Surrogate-model predictions

wurtzite GaN, In substituting for Ga with Si on the N sublattice as its nearest neighbour | estimated HSE06 (remark: shallow levels aren't counted) | depth of the +1/0 level below the CBM: 2.05 eV
beta-Ga2O3, N substituting for O and As occupying one Ga site side by side | ML-estimated HSE06 (remark: shallow levels aren't counted) | transition level for +2/+1 relative to the VBM: 0.9 eV
crystalline InGaZnO4, with Ga and Zn ordered in rows, Nb occupying one Zn site with Ta at a site normally held by In as its nearest neighbour | ML-predicted HSE06 | binding energy in the neutral charge state: -0.38 eV
cubic CdTe, nearest-neighbour configuration of F on the Te sublattice and substitutional F on the Te site | ML-predicted HSE06 | equilibrium binding energy at the conduction band's bottom: 0.74 eV
tetragonal SrTiO3, Fe on Ti's site next to Ga on Ti's site | surrogate HSE06 (remark: shallow levels aren't counted) | ε(+1/0) measured down from the conduction band edge: 2.86 eV
cubic AlAs, nearest-neighbour configuration of C at a site normally held by As and the In_Al substitutional defect | ML-estimated HSE06 | binding energy of the complex formed via C_As(-1) + In_Al(0) → C_As–In_Al(-1): 0.12 eV
monoclinic ZrO2, In substituting for Zr paired with interstitial Li | ML-predicted HSE06 | complex binding energy with E_F at the conduction band's bottom: 0.28 eV
2H-WS2 (P63/mmc), Mn_W-Se_S complex | ML-estimated HSE06 | complex binding energy for total charge -1: -0.03 eV